Formula  Symmetry  Theory  Formation energy [eV per atom]
NbS2ICl  No. 2  ML-r2SCAN+rVV10  -1.0